Machine-learning estimates, not calculations

Formula & Theory & Remark & Result \\
\hline
monoclinic MoO2 (100) grown on K2Te (111) & ML-predicted r2SCAN+rVV10 & this method failed a lab check: work of separation & work of separation (WoS) 0.61 J/m2 \\
Ba3TiS5 (001) grown on ScF3 (100) & ML-predicted r2SCAN+rVV10 & - & work of separation (WoS) 1.05 J/m2 \\
Ni3Ge (111) grown on Ba3Nb2O8 (0001) & ML-predicted r2SCAN+rVV10 & this method failed a lab check: work of separation & work of separation (WoS) 0.45 J/m2 \\
Fm-3m CoSi2(111) on F-43m BeSe(110) & ML-predicted r2SCAN+rVV10 & this method failed a lab check: work of separation & work of separation (WoS) 0.34 J/m2 \\
Al (100) grown on HfW2 (110) & ML-predicted r2SCAN+rVV10 & - & work of separation (WoS) 4.38 J/m2 \\
LuPd (111) grown on AlAs (111)A & ML-predicted r2SCAN+rVV10 & this method failed a lab check: work of separation & work of separation (WoS) 2.14 J/m2 \\
FeAl6 (001) grown on YB2 (10-11) & ML-predicted r2SCAN+rVV10 & - & work of separation (WoS) 2.64 J/m2 \\
Zr2InN (0001) grown on Ta2B (211) & ML-predicted r2SCAN+rVV10 & - & work of separation (WoS) 4.6 J/m2 \\
W2C (010) grown on InBO3 (10-11) & ML-predicted r2SCAN+rVV10 & this method failed a lab check: work of separation & work of separation (WoS) 2.48 J/m2 \\
LaNi2 (111) grown on NdB6 (111) & ML-predicted r2SCAN+rVV10 & - & work of separation (WoS) 2.21 J/m2 \\
CoAl (110)/TaN (110) (rock salt structure) & ML-predicted r2SCAN+rVV10 & this method has passed no lab check, and failed one on pairs that react & interfacial cleavage energy 3.65 J/m2 \\
Sr (111)/Li2CO3 (001) (zabuyelite structure) & ML-predicted r2SCAN+rVV10 & this method failed a lab check: a work of adhesion's change between two substrates & interfacial cleavage energy 0.52 J/m2 \\
Ni (110) grown on La2O2S (0001) & ML-predicted r2SCAN+rVV10 & this method failed a lab check: work of separation & work of separation (WoS) 1.85 J/m2 \\
Pnma Nb2C(100) on P42/mnm MgF2(110) & ML-predicted r2SCAN+rVV10 & this method failed a lab check: work of separation & work of separation (WoS) 0.98 J/m2 \\
monoclinic MoTe2 (001) grown on Pt2Si (101) & ML-predicted r2SCAN+rVV10 & - & work of separation (WoS) 0.92 J/m2 \\
R-3 ScCl3(0001) on R-3m AgScO2(0001) & ML-predicted r2SCAN+rVV10 & - & work of separation (WoS) 0.48 J/m2 \\